Estimated by a model fitted to DFT

formula  theory  W_sep [J/m^2]
SiO2 (100) (I-42d) with a monoclinic MgWO4 (010) overlayer  surrogate r2SCAN+rVV10  1.43